Estimates, from a fitted model

# ML-estimated lattice constant c [Å]; ML-estimated melting point T_m [K]
Si2Au (space group P6/mmm) 7.0, 1000
ordered Ca0.5Sr0.5As (space group P-62m, #189) 6.5, 1600
CaPIr (space group P63/mmc, #194) 7.0, 1900
RuCr2Si2 (space group I4/mmm, #139) 8.0, 1800
rhombohedral DyOF 18.0, 2400
KSmSe2 (space group R-3m, #166) 24.1, 1700
AgNi2S2 (space group I4/mmm, #139) 11.5, 1200
ZnAlMn2 (space group P4/mmm, #123) 4.56, 1200
Ba6Nd2Si4O17 (space group P63/mmc, #194) 12.9, 2100
Na2BaGeO4 (space group I-42m, #121) 7.3, 1600
ReNb3C4 (space group R-3m, #166) 11.4, 3000
V0.59Co0.41Ge2 (space group I4/mcm) 7.7, 1200
NaMgP (space group P4/nmm, #129) 6.7, 1400
KSiSc (space group P4/nmm) 9.1, 1400
PbNbSe2 (space group P63/mmc, #194) 11.2, 1400
AlC0.408N0.3528O0.0392F2 (space group P63/mmc, #194) 12.0, 1100